Estimates for ideal, clean interfaces

{"formula": "Y2BiO2(101) (I4/mmm) on top of Nb3Te(100) (Pm-3n)", "xc": "ML-r2SCAN+rVV10", "ideal work of separation [J/m^2]": 2.02}
{"formula": "Pm-3m PrHg(110) on I4/mmm Bi2O2Se(101)", "xc": "ML-r2SCAN+rVV10", "remark": "this method failed a lab check: work of separation", "ideal work of separation [J/m^2]": 1.8}
{"formula": "FeAl3Si2(110) (Pbcn) on top of Co(10-10) (P6_3/mmc)", "xc": "ML-r2SCAN+rVV10", "ideal work of separation [J/m^2]": 3.7}
{"formula": "P63/mmc NbSe2(0001) on F-43m CdS(110)", "xc": "ML-r2SCAN+rVV10", "remark": "this method failed a lab check: work of separation", "ideal work of separation [J/m^2]": 0.3}
{"formula": "GeTe(11-20) (R3m) on top of TiS3(001) (P2_1/m)", "xc": "ML-r2SCAN+rVV10", "ideal work of separation [J/m^2]": 0.35}
{"formula": "TaSi2(0001) (P6_422) on top of Pd3B(010) (Pnma)", "xc": "ML-r2SCAN+rVV10", "ideal work of separation [J/m^2]": 3.74}
{"formula": "Sn(110) (I4_1/amd) on top of Zr2Ni(211) (I4/mcm)", "xc": "ML-r2SCAN+rVV10", "ideal work of separation [J/m^2]": 2.73}
{"formula": "ZnAl2O4(100) (Fd-3m) on top of ZnSb(100) (Pbca)", "xc": "ML-r2SCAN+rVV10", "ideal work of separation [J/m^2]": 1.24}
{"formula": "TiAl(110) (P4/mmm) on top of Si3Ge(112) (P-4m2) [diamond structure (110)]", "xc": "ML-r2SCAN+rVV10", "remark": "this method failed a lab check: work of separation", "ideal work of separation [J/m^2]": 2.69}
{"formula": "HfIr3(100) (Pm-3m) on top of Nb2Se(001) (C2/m)", "xc": "ML-r2SCAN+rVV10", "ideal work of separation [J/m^2]": 2.87}
{"formula": "ErAs(100) (Fm-3m) on top of Pd13Te3(100) (Fd-3m)", "xc": "ML-r2SCAN+rVV10", "ideal work of separation [J/m^2]": 2.19}
{"formula": "MoC(11-20) (P-6m2) on top of SrGeTeO6(0001) (P312)", "xc": "ML-r2SCAN+rVV10", "remark": "this method failed a lab check: work of separation", "ideal work of separation [J/m^2]": 0.95}
{"formula": "MoO2(001) (P4_2/mnm) on top of Ti3Al(0001) (P6_3/mmc)", "xc": "ML-r2SCAN+rVV10", "ideal work of separation [J/m^2]": 3.94}
{"formula": "Cr3Si(110) (Pm-3n) on top of CuInS2(110) (I-42d)", "xc": "ML-r2SCAN+rVV10", "remark": "this method failed a lab check: work of separation", "ideal work of separation [J/m^2]": 2.89}
{"formula": "Pt5Se4(001) (P2_1/c) on top of Pt(100) (Fm-3m)", "xc": "ML-r2SCAN+rVV10", "ideal work of separation [J/m^2]": 2.45}
{"formula": "GaSb(110) (F-43m) on top of MgTe2O5(001) (Pbcn)", "xc": "ML-r2SCAN+rVV10", "ideal work of separation [J/m^2]": 0.31}
{"formula": "Pt3Ge2(100) (Pnma) on top of MgCu2(110) (Fd-3m)", "xc": "ML-r2SCAN+rVV10", "ideal work of separation [J/m^2]": 3.49}
{"formula": "Y(0001) coating on AlF3(01−12)", "xc": "ML-r2SCAN+rVV10", "remark": "this method failed a lab check: a work of adhesion's change between two substrates", "ideal work of separation [J/m^2]": 1.21}
{"formula": "In(101) (I4/mmm) on top of HfSi2(001) (Cmcm)", "xc": "ML-r2SCAN+rVV10", "ideal work of separation [J/m^2]": 1.43}
{"formula": "Na(100) (Im-3m) on top of ZnAl2Te4(100) (I-4)", "xc": "ML-r2SCAN+rVV10", "remark": "this method failed a lab check: work of separation", "ideal work of separation [J/m^2]": 0.9}
{"formula": "R-3c GaF3(0001) on P63/mmc MoTe2(0001)", "xc": "ML-r2SCAN+rVV10", "ideal work of separation [J/m^2]": 0.19}
{"formula": "R-3m PtTe(0001) on Pm-3m NdZn(111)", "xc": "ML-r2SCAN+rVV10", "ideal work of separation [J/m^2]": 1.99}
{"formula": "Fe4N(111) (Pm-3m) on top of BaPd(010) (Cmcm)", "xc": "ML-r2SCAN+rVV10", "ideal work of separation [J/m^2]": 1.68}
{"formula": "NbGa3(001) (I4/mmm) on top of YIr2(100) (Fd-3m)", "xc": "ML-r2SCAN+rVV10", "ideal work of separation [J/m^2]": 4.05}